These calculated values have been blurred a little, so none is exact.

The approximate PBE0 value of the binding energy of the complex for (Sn_Si–V_O)′ from Sn_Si′ + V_O^× (positive if bound) for a Sn atom occupying a Si lattice site adjacent to an O vacancy in low quartz (silica) is 1.7 eV.
The binding energy of the complex for (Cl_Te–V_Te)^• from Cl_Te^• + V_Te^× (positive if bound) obtained with approximate DFT-r2SCAN for a Cl atom occupying a Te lattice site adjacent to a Te vacancy in zinc-blende ZnTe (remark: the host may rearrange around Cl_Te–v_Te(+1); v_Te can rearrange into a lower defect) is 0.80 eV.
The approximate PBE0 binding energy of the complex for (C_N–V_Al)′′′ from C_N′ + V_Al′′ (positive if bound) for a C atom occupying a N lattice site adjacent to an Al vacancy in wurtzite aluminum nitride (remark: C_N–v_Al can rearrange into a lower defect; v_Al can rearrange into a lower defect) is about 0.22 eV.
Turning to a Ge atom occupying a Zr lattice site adjacent to a Nb atom occupying a Zr lattice site in m-zirconium dioxide, the approximate DFT-r2SCAN binding energy of the complex for (Ge_Zr–Nb_Zr)′′′ from Ge_Zr′′ + Nb_Zr′ (positive if bound) amounts to -0.21 eV.
The short answer is that the approximate PBE0 binding energy of the complex for (C_Si–P_Si)′ from C_Si^× + P_Si′ (positive if bound) for a C atom occupying a Si lattice site adjacent to a P atom occupying a Si lattice site in β-silicon nitride is about 1.59 eV.
Entry for a C atom occupying an O lattice site adjacent to a La atom occupying an Al lattice site in α-aluminum oxide (R-3c) (remark: C_O–La_Al(+4) may not be converged; the host may rearrange around C_O–La_Al(+4); C_O(+4) may not be converged): approximate DFT-r2SCAN binding energy of the complex for (C_O–La_Al)^•••• from C_O^•••• + La_Al^× (positive if bound) = about 2.2 eV.
